Rough figures, taken from calculations and perturbed at random

bixbyite indium sesquioxide, V<sub>O</sub>-mediated C<sub>O</sub> diffusion, neutral
functional: approximate DFT-r2SCAN
remark: r2SCAN's barrier changed by -0.36 eV from the smaller supercell to the larger, so it may not be converged in the cell's size
barrier to migration along, but not necessarily only along, [1 1 1]: 1.71 eV

YOF (R-3m), Li migration by the interstitial mechanism, rhombohedral, charge +1
functional: approximate DFT-HSE06
remark: The lowest form's or the saddle's largest moves, in the smaller cell and then in HSE06, add up to over 0.8 Å, so HSE06's value is less sure
migration energy in the (0 0 1) plane: 1.89 eV

β-gallia (C2/m, no. 12), Be<sub>Ga</sub>-Ge<sub>Ga</sub>
functional: approximate DFT-HSE06
binding energy of the complex (Fermi level at the host's own trapped hole's level, energy released on pairing): -0.06 eV

zinc-blende boron nitride, cobalt hopping between interstitial positions, neutral, unpaired electrons: 1
functional: approximate DFT-HSE06
3D migration barrier: 0.76 eV

zinc-blende SiGe, As<sub>Si</sub>-F<sub>i</sub>, compositionally ordered alloy
functional: approximate DFT-HSE06
remark: F_i can rearrange into a lower defect
binding energy of the complex (neutral pair from neutral constituents, energy released on pairing): 1.66 eV

baddeleyite-type hafnium dioxide, N<sub>i</sub>-N<sub>i</sub>
functional: approximate DFT-HSE06
remark: the host may rearrange around N_i–N_i(-4); N_i–N_i(-4) may not be converged; N_i–N_i(-6) can rearrange into a lower defect; N_i–N_i(-6) is lower with its parts further apart; the host may rearrange around N_i–N_i(-6); N_i–N_i(-6) may not be converged
(−4/−6) defect level above the top of the valence band: 5.06 eV

hexagonal La2O3 (P-3m1), vacancy of O next to a vacancy of O
functional: approximate DFT-HSE06
remark: v_O–v_O(+4) may not be converged
(+4/+3) defect level above the top of the valence band: 3.01 eV

alpha-quartz silicon(IV) oxide, Mg<sub>Si</sub>-P<sub>Si</sub>
functional: approximate DFT-HSE06
remark: the host may rearrange around Mg_Si–P_Si(+1)
(+1/0) defect level above the top of the valence band: 0.71 eV